Machine-learning estimates, not calculations

Crystal & Symmetry & Case & Theory & Binding energy of the complex ((Cd_Zn-Li_Zn)[0] from Cd_Zn[0] + Li_Zn[-] + h⁺, energy cost of separating the pair) [eV] \\
\hline
zinc-blende ZnSe & F-43m & Cd on Zn's site next to Li on Zn's site & ML-predicted HSE06 & 0.07 \\